Approximate values from a learned model for possibly hypothetical materials.

1. RbBiTeSe in Pna2₁: ML-r2SCAN+rVV10 estimated energy band gap 1.29 eV
2. MgSnAs₂ in R3̄: ML-r2SCAN+rVV10 estimated energy band gap 0.86 eV